Estimates for ideal, clean interfaces

- Ba (110)/YB-terminated aluminium diboride-type YB$_2$ (11−21) interface: ML-estimated r²SCAN+rVV10 (remark: this method has passed no lab check, and failed one on pairs that react) work of separation 1.72 J/m²
- R-3c CaCO3(10-14) on Pnma SrCaSi(001): ML-estimated r²SCAN+rVV10 work of separation 0.94 J/m²